Estimated by a model fitted to DFT

[estimated hybrid DFT (HSE06)] fluorite-type CaF2, Nb–vacancy pair moving on the Ca sublattice, +1 charge state: migration barrier = 2.94 eV
[estimated hybrid DFT (HSE06)] zinc-blende ZnTe, La(i) diffusion, +3 charge state: migration barrier = 1.3 eV
[ML-estimated hybrid DFT (HSE06)] HfO2 (space group P21/c), Ru migration by the interstitial mechanism, monoclinic, charge +2: migration barrier = 3.8 eV
[estimated DFT (r2SCAN)] Cu2O (space group Pn-3m), W migration by the interstitial mechanism, cuprite, charge 0: migration barrier = 0.89 eV
[ML-DFT (r2SCAN)] zinc-blende ZnS, Ta–vacancy pair moving on the Zn sublattice, +1 charge state: migration barrier = 1.77 eV
[surrogate DFT (r2SCAN)] wurtzite AlN, Hf–vacancy pair moving on the Al sublattice, -2 charge state: migration barrier = 2.81 eV
[estimated DFT (r2SCAN)] bixbyite Sc2O3, Be(i) diffusion, +2 charge state: migration barrier = 1.55 eV
[ML-predicted DFT (r2SCAN)] ordered zinc-blende Si0.5Ge0.5, Al(i) diffusion, +3 charge state: migration barrier = 0.86 eV